NiW3(211) surface (Pm-3n, #223) by ML-r2SCAN meta-GGA -> E_surf 3.17 J/m²
BaGaLaO4 (P2_12_12_1, #19) by ML-DD-r2SCANH with spin-orbit coupling -> predicted band gap 6.69 eV
cubic Pt (111)/monoclinic As2Se3 (010) contact by ML-r2SCAN+rVV10 with HSE06 band edges (remark: this method failed a lab check) -> n-SBH 1.20 eV
BaCr2Pt2 (R-3m, #166) by ML-r2SCAN meta-GGA -> bulk modulus B_0 80 GPa
LiO6ScSi2 (C2/c, #15), N incorporated on the O sublattice (NO) by ML-r2SCAN with HSE06 band edges (remark: further charges may be stable) -> (-/0) CTL above the VBM 2.63 eV
Ta4Ti6Nb2Cu6O29 (P4mm), neutral O vacancy, O-rich by ML-r2SCAN meta-GGA -> defect formation enthalpy ΔH_f 4.69 eV
NiFeBi2 (P-3m1), (10-10) surface by ML-r2SCAN meta-GGA -> E_ads(H) from r2SCAN -0.40 eV
NbVTeO6 (P-1) by ML-r2SCAN+U -> hole effective mass 8.2 m_0